# A fitted model's guesses for real and hypothetical materials

MnZn2 (I4/mmm) by ML-r2SCAN+rVV10 → formation energy -0.09 eV per atom